According to ML-r2SCAN+rVV10, TiN (100) deposited on Pb₂ZrTiO₆ (110) [perovskite (100)] has an interface dipole of -0.2 eV.
According to ML-r2SCAN+rVV10, VRh₃ (100) deposited on Cu₃NbSe₄ (110) has an interface dipole of 0.4 eV.
According to ML-r2SCAN+rVV10, AlInAs₂ (100) [zincblende (110)] deposited on RbErO₂ (0001) has an interface dipole of 2.7 eV.
According to ML-r2SCAN+rVV10, Pm-3m YZn(110) on P4/mmm K2PtCl4(001) has an interface dipole of 1.8 eV.
According to ML-r2SCAN+rVV10, P-3m1 HfS2(0001) on Fm-3m LiH(100) has an interface dipole of 0.5 eV.
According to ML-r2SCAN+rVV10, SrCl₂ (111) deposited on GaAs (111)B has an interface dipole of -0.4 eV.
At the ML-r2SCAN+rVV10 level, ZrS₂ (0001) deposited on BaO₂H₂ (10-1), lattice match 2 shows an interface dipole of 0.7 eV.
At the ML-r2SCAN+rVV10 level, monoclinic Al₂O₃ (100) deposited on InN (11-20) shows an interface dipole of 0.1 eV.
According to ML-r2SCAN+rVV10, Fm-3m Na2Te(111) on Fm-3m MgO(100) has an interface dipole of -0.1 eV.
According to ML-r2SCAN+rVV10, KCl (100) deposited on CaZn₂As₂ (10-11) has an interface dipole of -1.3 eV.
According to ML-r2SCAN+rVV10, HgCdO₂ (100) deposited on tetragonal PbTiO₃ (100) has an interface dipole of -0.3 eV.
At the ML-r2SCAN+rVV10 level, Ba₂ZrS₄ (001) deposited on BiOI (001) shows an interface dipole of -0.2 eV.
At the ML-r2SCAN+rVV10 level, Ti₉Se₂ (010) deposited on t-ZrO₂ (101) shows an interface dipole of 0.3 eV.
At the ML-r2SCAN+rVV10 level, PdTe₂ (0001) deposited on BP (111)A, lattice match 3 shows an interface dipole of -0.1 eV.
At the ML-r2SCAN+rVV10 level, PdP₂O₆ (010) deposited on YTaO₄ (001) shows an interface dipole of 0.7 eV.
According to ML-r2SCAN+rVV10, P4mm PbTiO3(100) on R-3c LaAlO3(01-12) has an interface dipole of 1.6 eV.
At the ML-r2SCAN+rVV10 level, MgCl₂ (0001) deposited on Si (111) shows an interface dipole of -0.2 eV.
According to ML-r2SCAN+rVV10, TmIn₃ (111) deposited on t-ZrO₂ (001), lattice match 2 has an interface dipole of -0.1 eV.
According to ML-r2SCAN+rVV10, ZrMo₂ (100) deposited on WO₃ (001) has an interface dipole of -2.5 eV.
At the ML-r2SCAN+rVV10 level, P-6m2 WC(10-10) on Fd-3m Si(100) shows an interface dipole of 0.8 eV.
According to ML-r2SCAN+rVV10, Ta₅Ge₃ (110) deposited on CsICl₂ (11-20), lattice match 3 has an interface dipole of -0.8 eV.
According to ML-r2SCAN+rVV10, Co₂FeGa (110) deposited on CaZrO₃ (010), lattice match 3 has an interface dipole of 1.2 eV.
According to ML-r2SCAN+rVV10, BP (110) deposited on GaP (110) has an interface dipole of 0.7 eV.
According to ML-r2SCAN+rVV10, Pnma P2O5(100) on Pnnm InS(100) has an interface dipole of -0.5 eV.